CaBiRuO6 [P-31c], (0001) surface, from the bulk band edges by ML-r2SCAN -> IP 6.92 eV
GeO2 (100) surface [#122], from the bulk band edges by ML-HSE06 -> IP 10.95 eV
C2Br2F4 (10-2) surface [#14], from the bulk band edges by ML-r2SCAN -> IP 7.63 eV
AlWReO8 (010) surface [#2], from the bulk band edges by ML-HSE06 -> IP 9.48 eV